1. NiAl in contact with InGaAs$_2$(110): ML-r²SCAN interfacial energy 1.29 J m-2
2. Fe3Ga on GaN(000-1): ML-r²SCAN interfacial energy 2.57 J m-2
3. CoGa$_3$ in contact with diamond(001): ML-r²SCAN interfacial energy 3.94 J m-2
4. Ti$_3$Sb in contact with Ga$_2$AsP(001): ML-r²SCAN interfacial energy -0.20 J m-2